Values estimated by a neural network for materials that may not exist (not first-principles results)

According to ML-r2SCAN+rVV10 shifted to the HSE06 gap, C₈H₁₆N₂MnS₂ [C2/c, #15] has a refractive index at long wavelengths of 1.74. According to ML-r2SCAN shifted to the HSE06 gap, Ba2MnNbO6 [C2/c] has a refractive index at long wavelengths of 2.22. At the ML-r2SCAN shifted to the HSE06 gap + SOC level, Rb2CdF2Br2 [I4/mmm] shows a refractive index at long wavelengths of 1.66. According to ML-r2SCAN+U shifted to the HSE06 gap, AsCa₂O₆V [P1̄, #2] has a refractive index at long wavelengths of 2.02. According to ML-r2SCAN shifted to the HSE06 gap, LiNaO₇P₂Zn [P321, #150] has a refractive index at long wavelengths of 1.587. At the ML-r2SCAN shifted to the HSE06 gap level, AgC₄O₁₂Zn₃ [C2, #5] shows a refractive index at long wavelengths of 2.25. According to ML-r2SCAN+rVV10 shifted to the HSE06 gap, S₃Sb₄Te₃ [P2₁/m, #11] has a refractive index at long wavelengths of 4.28. According to ML-r2SCAN+rVV10 shifted to the HSE06 gap, C₂H₈I₂CuN₄ [C2/c, #15] has a refractive index at long wavelengths of 1.95. According to ML-r2SCAN shifted to the HSE06 gap, AtBaBiSr [R3m, #160] has a refractive index at long wavelengths of 2.65. At the ML-r2SCAN shifted to the HSE06 gap level, BO₅PPt [P1̄, #2] shows a refractive index at long wavelengths of 1.82. According to ML-r2SCAN+U shifted to the HSE06 gap, Ca₂FeO₆Ta [P2₁/m, #11] has a refractive index at long wavelengths of 2.10. According to ML-r2SCAN shifted to the HSE06 gap, BaO₁₂Ra₃Rh₂Sb₂ [P2₁/c, #14] has a refractive index at long wavelengths of 2.27.